# Machine-learning estimates for materials that may not exist

ScMnZnFeNi<sub>8</sub> (P1) was studied in ML-r2SCAN meta-GGA, where its longitudinal elastic wave velocity (v<sub>l</sub>) equals 5.8 km s⁻¹.
Within ML-r2SCAN+rVV10, IrP<sub>3</sub>S<sub>6</sub> (P2<sub>1</sub>/m) is found to have a longitudinal elastic wave velocity (v<sub>l</sub>) of 3.6 km s⁻¹.